# Machine-learning estimates for known or invented materials (not simulated directly)

compound; symmetry; method; electron effective mass in the ab plane [m_0]
Ba₆GaN₅; P6₃/mcm; ML-DFT-r2SCAN; 0.43
Tl₂NaPu₃O₁₂; R-3m; ML-DFT-r2SCAN; 3.0
Ag₃Ir₃TiS₈; R-3m; ML-DFT-r2SCAN; 1.08
Tl₄CoPdPbBr₁₁; P4/mnc; ML-r2SCAN+rVV10; 1.58
BaMg₂Cr₂Ag₂Cl₁₄; P-31m; ML-r2SCAN+U+rVV10; 9.9
Al₄Cr₂O₉; P-3c1; ML-r2SCAN+U; 9.4
FrNiAsO₄; R-3; ML-r2SCAN+U; 0.40
K3Sc3ZrS8; R-3m; ML-DFT-r2SCAN; 0.67
PbSiO3; R-3; ML-DFT-r2SCAN; 0.83
K2SnI6; P-31m; ML-r2SCAN+rVV10; 0.53
WN₂; P4₂/n; ML-DFT-r2SCAN; 0.59
NaAlGe₃Te₁₂; I-4; ML-r2SCAN+rVV10; 0.82
AuAlTe2; I-42m; ML-r2SCAN+rVV10; 0.33
SMgIn2O6; R3; ML-DFT-r2SCAN; 0.53
AgAlHfS4; I-4; ML-DFT-r2SCAN; 1.08
SrCa6O(PO4)4; R-3m; ML-DFT-r2SCAN; 0.57
Ba₆SnTa₄O₁₈; R-3m; ML-DFT-r2SCAN; 1.50
K₂BaTa₆Cl₁₈; R-3; ML-DFT-r2SCAN; 18.9
HgMgTe2; P-4m2; ML-r2SCAN+rVV10; 0.108
Sr2CuTaO6; I4/m; ML-DFT-r2SCAN; 1.76
Tl₄Ru₂OCl₁₀; I4/mmm; ML-r2SCAN+rVV10; 17.2
CaTlIn10SbCl24; P312; ML-r2SCAN+rVV10; 1.71
Pb₂CoBr₆; P-31m; ML-r2SCAN+U+rVV10; 15.7
Y₆Lu₂Sc₃In₉N₂₀; P4; ML-DFT-r2SCAN; 0.283